In place of calculations or measurements, all entries below give a machine-learned model's estimate of what the named method would yield. Some random noise has been added.

For a single Fe interstitial with the Cr_Ge substitutional defect as its nearest neighbour in SiGe (F-43m), we find the surrogate HSE06 binding energy (energy released when two neutral defects form a neutral pair) to be 2.03 eV.
In surrogate HSE06, the attachment energy (one extra neutral interstitial joining a neutral cluster, positive if bound) associated with a single Sc interstitial held at a single Sb2V defect in Si (Fd-3m) is 2.22 eV.
Surrogate HSE06 full dissociation energy (cost of separating the cluster into a vacancy and individual dopants, all neutral) for a monovacancy with three Se and one N substituted in its first shell in germanium: about 8.52 eV.
Density functional theory with surrogate HSE06 puts the interstitial detachment energy (cost of moving the added interstitial far from the cluster, all species neutral) for the defect in Si made by adding the Pt interstitial to the vacancy-dopant cluster Se3V at 1.8 eV.
Within surrogate HSE06, the neutral-state binding energy for the Zr_Ge substitutional defect as a nearest neighbour of C at a site normally held by Ge in Ge (Fd-3m) comes to 1.0 eV.
Note that the surrogate HSE06 total binding energy (fully separated minus clustered, neutral charge states throughout) for the Mg2Se2V complex in Ge is 6.5 eV.
For Zr substituting for Ge as a nearest neighbour of the Bi_Ge substitutional defect in SiGe, ordered as zinc blende (the real alloy is random), the surrogate HSE06 binding energy (drop in energy from two distant neutral defects to one neutral pair) is 0.83 eV.
For a system consisting of an interstitial H atom trapped by a vacancy decorated with two Sb on adjacent substitutional sites in silicon, the surrogate HSE06 capture energy (drop in energy on adding one neutral interstitial to the neutral cluster) is 2.8 eV.
System: the first-neighbour pair formed by one Co atom in an interstitial position and a substitutional Zr atom in germanium; functional: surrogate HSE06; neutral-pair binding energy (positive when the pair is more stable than its separate neutral parts): 1.5 eV.
The attachment energy (one extra neutral interstitial joining a neutral cluster, positive if bound) for one Hf atom in an interstitial position held at a vacancy with three Ge on neighbouring lattice sites in Si, according to surrogate HSE06, is about 3.20 eV.
In this work, the binding energy (neutral pair relative to its separate neutral parts, positive if bound) for a pair of adjacent defects in SiGe comprising substitutional H on the Si site and the Al interstitial at the surrogate HSE06 level is 4.2 eV.
For Ru at an interstitial site held at a vacancy decorated with one B on adjacent substitutional sites in silicon (remark: all defects neutral), we find the surrogate HSE06 interstitial-to-cluster binding energy to be about 4.54 eV.
Modelling the first-neighbour pair formed by the Zr-on-Ge substitution and S occupying one Ge site in SiGe (F-43m) with surrogate HSE06, one finds that the neutral-pair binding energy is 0.97 eV.
With the surrogate HSE06 functional, the defect-defect binding energy for F at a site normally held by Si as a nearest neighbour of an empty Ge lattice site in SiGe, ordered as zinc blende (the real alloy is random) (remark: all defects neutral) works out to 1.8 eV.
For the pairwise binding energy for a complex of the Ni-on-Ge substitution and a single Au atom replacing Ge at nearest-neighbour separation in SiGe (remark: all defects neutral), the surrogate HSE06 value is 0.3 eV.
Modelling a single SiB3V defect in germanium with surrogate HSE06, one finds that the cluster binding energy (isolated neutral vacancy and dopants minus the neutral cluster) is 0.0 eV.
The complex binding energy (sum of the two neutral formation energies minus that of the neutral pair) that surrogate HSE06 assigns to a pair of adjacent defects in Ge comprising substitutional Zr and an interstitial B atom is about 1.6 eV.
